Ir(001) on top of CuAl2-type Ta2Si(101) by ML-r2SCAN+rVV10 (remark: this method failed a lab check) => interfacial work of separation 5.85 J m-2
HgMg2Te3 (#44) by ML-DD-RSH-CAM with spin-orbit coupling => predicted E_gap 2.14 eV
Fm-3m DyH2(111) on Fm-3m TiN(100) by ML-r2SCAN+rVV10 (remark: this method failed a lab check) => interfacial work of separation 1.45 J m-2
a-ZnO–SnO2–SiO2 (41 mol% ZnO, 37 mol% SnO2, 22 mol% SiO2) by ML-r2SCAN+rVV10 (remark: a learned potential made the glass) => volumetric mass density 5.27 g/cm^3
InFeO2Cl2 (#25) by ML-r2SCAN+U+rVV10 => hole mass 1.48 m₀
a-Ga41Te17Se12S30 (at.%) by ML-r2SCAN with HSE06's shift (remark: a learned potential made the glass; this method failed a lab check) => predicted band gap energy by the Tauc method 1.52 eV
a-SnO2–HfO2 (63 mol% SnO2, 37 mol% HfO2) by ML-r²SCAN (remark: a learned potential made the glass) => static dielectric constant 15.9
Ba3SnO(100) [Pm-3m] grown on Cu6Sn5(001) [C2/c] by ML-r2SCAN+rVV10 (remark: this method failed a lab check) => interfacial work of separation 1.62 J m-2
LaOBr (P4/nmm), (001) surface, from the bulk band edges by ML-HSE => E_vac − E_VBM 7.87 eV
Pnnm InS(100) on P213 FeSi(100) by ML-r2SCAN+rVV10 (remark: this method failed a lab check) => interfacial work of separation 1.34 J m-2
Mg3Sc6MnCdGa7 (#81), (110) face by ML-r²SCAN => electron work function 3.75 eV
HgIn2Te4 (I-4), Sb on Te's site by an ML model of the study of a defect (r2SCAN+rVV10, against HSE06's band edges) (remark: further charges may be stable) => formation energy of the defect with the Fermi level at mid-gap, under growth conditions that favour it 0.85 eV
ScNi3Ge2Pd (#160), pair of Ni_Sc and Sc_Ni antisite defects, charge: 0 by ML-r²SCAN => ΔE for site exchange of a nearby atom pair 1.63 eV
Pb(001) on top of SrO-ended cubic perovskite-type SrTiO3(001) by ML-r2SCAN+rVV10 (remark: this method failed a lab check) => interfacial work of separation 0.43 J m-2
a-Ge33Si13Se54 (at.%) by ML-HSE (remark: a learned potential made the glass) => predicted E_g (without band tails) 2.10 eV
Si0.21875Ge0.78125/ZnSe on Al0.625Ga0.375P(110) by ML-HSE06 + SOC (remark: this method failed a lab check) => conduction band offset ΔE_c (positive if lower in Si0.21875Ge0.78125) 0.25 eV
ZrO2 (#60), Zr vacancy (V_Zr), under the most favorable growth conditions for the defect by ML-r2SCAN with HSE06 band edges (remark: further charges may be stable) => defect formation energy at mid-gap 3.06 eV
GaSnF7 (#74) by ML-r²SCAN => predicted E_gap 4.91 eV
NaLiAlF5 (#15), Al self-interstitial (Al_i), under the most favorable growth conditions for the defect by ML-r2SCAN with HSE06 band edges (remark: further charges may be stable) => defect formation energy at mid-gap 0.33 eV
Cd(O2)F2 (#12) by ML-r2SCAN+rVV10 => G 8.0 GPa
NaAsS2 (#148), (10-14) face by ML-r2SCAN+rVV10 => E_vac − E_VBM 5.36 eV
NiPt (#187), (20-21) face by ML-r²SCAN => specific surface energy 1.93 J m-2
a-GeO2–Ga2O3–SnO2 (74.7 mol% GeO2, 9.9 mol% Ga2O3, 15.4 mol% SnO2) by ML-r²SCAN (remark: a learned potential made the glass) => static dielectric constant 8.0
TiGa2 (#139), (103) face by ML-GGA-PBEsol => electron work function 4.43 eV
InScN2 (I-42d), Sc vacancy by ML-r2SCAN with HSE06 band edges (remark: further charges may be stable) => (0/+1) donor level above the valence band 1.76 eV
a-Ga9As11S80 (at.%) by ML-r2SCAN+D3 (remark: a learned potential made the glass) => predicted E_g (without band tails) 1.83 eV
KYFeSe3 (Cmcm) by ML-r2SCAN+rVV10 => hole mass 2.57 m₀
Os(0001) on Hf-ended SrHfO3(010) (orthorhombic perovskite structure) by ML-r2SCAN+rVV10 (remark: this method failed a lab check) => interfacial work of separation 1.61 J m-2
Ti2Cu3/GaN(0001) Schottky junction by ML-r2SCAN with HSE06 band edges (remark: this method failed a lab check) => n-type Schottky barrier 0.61 eV
MgZn2Ge2Rh4 (#65) by ML-r²SCAN => plasma frequency ω_p 4.49 eV
KNa3Si4 (#65), (021) face by ML-r²SCAN => specific surface energy 0.31 J m-2
Ag2CdSnS4 (#121), (101) face by ML-r²SCAN => E_vac − E_VBM 5.84 eV